Formula & Space group & System & Functional & Remark & Result \\
\hline
amorphous In72Ba28 oxide & - & - & ML-r²SCAN & a learned potential made the glass & low-frequency dielectric constant 15.1 \\
Y2InN & R-3m & - & ML-r²SCAN & - & predicted electronic band gap 0.00 eV \\
CsLuZnSe3 & Cmcm, No. 63 & interstitial Zn & ML-r2SCAN+rVV10 with HSE06 band edges & further charges may be stable & donor level (+1/0) above E_v 1.66 eV \\
C20H22Mo2N2O8 & P-1, No. 2 & - & ML-r2SCAN+rVV10 & - & hole eff. mass 13.9 m0 \\
PbRe on amorphous Al2O3 & - & - & ML-r²SCAN & a learned potential made the glass & unrelaxed work of separation 0.24 J m-2 \\
PdFeLa4 & P21/c & - & ML-HSE & - & predicted electronic band gap 0.00 eV \\
Mg2GeO4 & Pnma & - & ML-r²SCAN & - & average linear thermal expansion coefficient at 300 K 9.8 ×10⁻⁶ K⁻¹ \\
orthorhombic CaSO4(100) on top of tetragonal AlInP2(112) [zincblende (110)] & - & - & ML-r2SCAN+rVV10 with HSE06 band edges & - & E_v(CaSO4) - E_v(AlInP2) -3.68 eV \\